Output of a DFT surrogate (not first-principles results)

When tetragonal titanium bismuth germanide Ti₄Bi₂Ge in I-42d, tetragonal is calculated with ML-DFT-r2SCAN, the plasma frequency is 1.29 eV.
When a-Ti₀.₈₄Zr₀.₁₃Al₀.₀₃O₀.₆₂₈N₀.₉₀₄ is calculated with ML-r2SCAN+rVV10 (remark: a learned potential made the glass), the Young's modulus is 163 GPa.
We ran ML-DFT-r2SCAN on orthorhombic Mg₅Se₆SiTe in Cmc2₁, orthorhombic and found that its static permittivity is 7.7.
We ran ML-DFT-r2SCAN on Rb5CuO2(CO3) in Pmm2 and found that its hole mass is 4.4 m_e.
We ran ML-r2SCAN+rVV10 on amorphous 51.1ZnO·37.8MgO·11.1Al₂O₃ (remark: a learned potential made the glass) and found that its formation energy is -2.36 eV/atom.
We ran an ML model of a dielectric-dependent hybrid + SOC on the KTaO₃–CaTiO₃ heterointerface, strained to K₀.₅Na₀.₅TaO₃ (001) (remark: this method failed a lab check) and found that its hole barrier from the first layer into the second is -0.25 eV.
When monoclinic actinium tantalum oxide AcTaO₄ in P2/c, monoclinic is calculated with ML-DFT-HSE06 (remark: without LO-TO splitting), the top optical phonon is 815 cm-1.
When the PbWO₄(101)/Mg(0001) interface is calculated with ML-r2SCAN+rVV10 (remark: this method failed a lab check), the work of separation is 0.57 J/m².
When interstitial Hf in HfO2 in P42/nmc is calculated with ML-r2SCAN with HSE06 band edges (remark: further charges may be stable), the transition level above valence band (+1/0) is 4.77 eV.
When monoclinic ordered RbNaPTe₃ in C2/m, monoclinic is calculated with ML-DFT-HSE06, the estimated band gap is 1.41 eV.
We ran ML-DFT-r2SCAN on a stack with a mixed oxide of sodium (75%) and promethium (25%) between amorphous SiO₂ and amorphous HfO₂ (remark: a learned potential made the glass; this method failed a lab check; the HfO2 is largely crystalline) and found that its threshold shift is -1.371 V.
When orthorhombic lanthanum gallium telluride La₃GaTe₆ in Cmc2₁, orthorhombic is calculated with ML-r2SCAN+rVV10, the estimated band gap is 1.19 eV.